Q: What does ML-r²SCAN+rVV10 give for Ca5MnS6 (C2/m)?
A: The K0 is 67 GPa.